Learned estimates of DFT results for possibly hypothetical materials (not first-principles results).

Task: estimate the ML-r2SCAN+rVV10 result for CuAuGeSe3 (P-4).
Answer: total solar absorptance of an opaque surface 66 %

Task: estimate the ML-r2SCAN meta-GGA result for BMg2GaGe (I4mm).
Answer: total solar absorptance of an opaque surface 42 %

Q: What does ML-r2SCAN meta-GGA give for Ca2RhN3 (R-3m)?
A: The total solar absorptance of an opaque surface is 55 %.

Task: estimate the ML-r2SCAN meta-GGA result for Ni3AlSi (C2/m).
Answer: total solar absorptance of an opaque surface 42 %

Q: What does ML-r2SCAN meta-GGA give for ScZr2Ca6 (P6/mmm)?
A: The total solar absorptance of an opaque surface is 39 %.

Task: estimate the ML-r2SCAN meta-GGA result for YSc2Ta6 (P6/mmm).
Answer: total solar absorptance of an opaque surface 39 %

Q: What does ML-r2SCAN meta-GGA give for MgCo2Al3 (P4/mmm)?
A: The total solar absorptance of an opaque surface is 42 %.

Task: estimate the ML-r2SCAN meta-GGA result for Mn5C2Sb (I4/mcm).
Answer: total solar absorptance of an opaque surface 45 %

Task: estimate the ML-r2SCAN meta-GGA result for Sr4La2Pd45Au6 (R-3m).
Answer: total solar absorptance of an opaque surface 37 %

Q: What does ML-r2SCAN meta-GGA give for MoIr12Mn3 (P2/m)?
A: The total solar absorptance of an opaque surface is 29 %.

Task: estimate the ML-r2SCAN meta-GGA result for Ga2Ni2Ge2Mo7C2 (P-6).
Answer: total solar absorptance of an opaque surface 42 %

Task: estimate the ML-r2SCAN meta-GGA result for Au8AlGe2 (C2/m).
Answer: total solar absorptance of an opaque surface 26 %

Q: What does ML-r2SCAN meta-GGA give for CaLaSc (I4mm)?
A: The total solar absorptance of an opaque surface is 36 %.

Q: What does ML-r2SCAN meta-GGA give for La3PtGa (C2/m)?
A: The total solar absorptance of an opaque surface is 39 %.

Q: What does ML-r2SCAN meta-GGA give for Zr3Zn2Ti4 (C2/m)?
A: The total solar absorptance of an opaque surface is 40 %.

Q: What does ML-r2SCAN meta-GGA give for Ca4Mg3Au (P4/mmm)?
A: The total solar absorptance of an opaque surface is 29 %.

Task: estimate the ML-r2SCAN meta-GGA result for La2Pt3OGe4 (P-4m2).
Answer: total solar absorptance of an opaque surface 45 %

Q: What does ML-r2SCAN meta-GGA give for TaIr3Pd2 (P-3m1)?
A: The total solar absorptance of an opaque surface is 32 %.

Task: estimate the ML-r2SCAN meta-GGA result for MgPd2Cu2 (C2/m).
Answer: total solar absorptance of an opaque surface 31 %

Q: What does ML-r2SCAN meta-GGA give for Ru4Ga2O (P21/m)?
A: The total solar absorptance of an opaque surface is 41 %.

Task: estimate the ML-r2SCAN+rVV10 result for SbInO2 (P21/m).
Answer: total solar absorptance of an opaque surface 53 %

Task: estimate the ML-r2SCAN meta-GGA result for YbFeAs2 (Immm).
Answer: total solar absorptance of an opaque surface 49 %

Q: What does ML-r2SCAN meta-GGA give for La5Mg2Cu8 (R3m)?
A: The total solar absorptance of an opaque surface is 35 %.

Q: What does ML-r2SCAN meta-GGA give for CaIr2Mg3 (Cmcm)?
A: The total solar absorptance of an opaque surface is 43 %.

Task: estimate the ML-r2SCAN meta-GGA result for Sc3Mg3AgGe2 (P-62m).
Answer: total solar absorptance of an opaque surface 46 %

Task: estimate the ML-r2SCAN meta-GGA result for V12RuGe3 (Pmmm).
Answer: total solar absorptance of an opaque surface 35 %

Task: estimate the ML-r2SCAN meta-GGA result for Ta6V3Ga2Co9Rh12 (P-31c).
Answer: total solar absorptance of an opaque surface 42 %

Q: What does ML-r2SCAN meta-GGA give for VW14Mo (Cmmm)?
A: The total solar absorptance of an opaque surface is 37 %.

Q: What does ML-r2SCAN meta-GGA give for Al3Ni4Ag2Ge3 (P42/mnm)?
A: The total solar absorptance of an opaque surface is 38 %.

Task: estimate the ML-r2SCAN meta-GGA result for Ti2Rh2Mg3Al (Cm).
Answer: total solar absorptance of an opaque surface 44 %

Task: estimate the ML-r2SCAN meta-GGA result for Sr2Ca6B3 (P-62m).
Answer: total solar absorptance of an opaque surface 38 %

Q: What does ML-r2SCAN meta-GGA give for LaZr8Pd4 (I4/mmm)?
A: The total solar absorptance of an opaque surface is 37 %.